Estimated by a model fitted to DFT

compound; space group; case; method; remark; result
HfZrO4; Pc; Si on Hf's site next to Zn on Zr's site, an ordered alloy; ML-estimated HSE; -; binding energy (positive if they attract) (Fermi level at the conduction band's bottom) -0.24 eV
wurtzite gallium(III) nitride; P6₃mc, #186; defect pair of a Fe dopant on a Ga site and a W dopant on a Ga site; surrogate HSE; -; binding energy (positive if they attract) (Fe_Ga(0) + W_Ga(+1) → Fe_Ga–W_Ga(+1)) 0.38 eV
o-hafnia; Pca2₁, #29; defect pair of a W dopant on a Hf site and the Li interstitial; ML-predicted HSE; shallow levels aren't counted; transition level below conduction band (-3/-5) 0.44 eV
alpha-Al2O3; R-3c; Li on Al's site next to N on O's site; ML-HSE; -; binding energy (positive if they attract) (between neutral defects) 2.42 eV